Machine-learning estimates, not calculations

ML-estimated HSE06 gives Ar interstitial, q = 0 in wurtzite AlN a rate-limiting migration barrier of 0.89 eV.
ML-estimated r2SCAN predicts that F migration by the vacancy mechanism in Al (Fm-3m) (fcc, on Al's site, paired with a vacancy of Al) has a migration barrier of 0.79 eV.
ML-estimated r2SCAN gives interstitial C atoms [-1] in zinc-blende GaP a migration energy of 0.97 eV.
surrogate HSE06 gives Cl migration by the interstitial mechanism in GaN (P63mc) (wurtzite, charge +3) a rate-limiting migration barrier of 1.57 eV.
estimated r2SCAN gives mobile interstitial Ta in the +3 charge state in WS2 (P63/mmc) (bulk 2H) a diffusion barrier of 1.46 eV.
estimated r2SCAN gives interstitial Ni atoms, q = +3 in garnet Y3Al5O12 a migration barrier of 0.94 eV.
estimated HSE06 gives S substituting Te and migrating via a Te vacancy with charge +2 in zinc-blende ZnTe a migration barrier of 1.44 eV.
ML-r2SCAN gives iron hopping via vacancies in ZnSe (F-43m) (zinc-blende, on Zn's site, paired with a vacancy of Zn, charge -3) a hopping barrier for long-range diffusion of 1.24 eV.
estimated HSE06 gives the F_S–V_S complex [+3] in zinc-blende ZnS an activation energy for migration of 1.6 eV.
surrogate HSE06 predicts that In_Zn–V_Zn pair in the -1 charge state in wurtzite ZnO has a rate-limiting migration barrier of 1.26 eV.
estimated HSE06 gives I migration by the vacancy mechanism in Ga2O3 (C2/m) (β-phase, on O's site, paired with a vacancy of O, charge +1) a rate-limiting migration barrier of 3.69 eV.
ML-estimated HSE06 predicts that interstitial In atoms, q = +1 in Cu2O (Pn-3m) (cuprite) has a diffusion barrier of 0.43 eV.
ML-predicted r2SCAN gives C(i)^-2 in Si2N2O (Cmc21) (orthorhombic) a migration barrier of 2.11 eV.
ML-r2SCAN predicts that interstitially diffusing Mn, q = +1 in HfO2 (Pca21) (polar orthorhombic) has an activation energy for migration of 2.35 eV.
surrogate r2SCAN predicts that Pt(N) diffusing via V(N) in ZrN (rock-salt) has a kinetic barrier to long-range diffusion of 3.84 eV.
estimated HSE06 predicts that B_Y with a neighbouring V_Y [-3] in Y2O3 (Ia-3) (bixbyite) has a migration energy of 2.26 eV.